Surrogate-model predictions

At the surrogate r²SCAN+rVV10 level, Zn₂SnO₄(001) [spinel (100)] on top of PbS(100) shows a work of separation W_sep of 1.2 J m-2.
According to surrogate r²SCAN+rVV10, SrPd₅(101̄0) on top of TaNi₂(001) has a work of separation W_sep of 4.23 J m-2.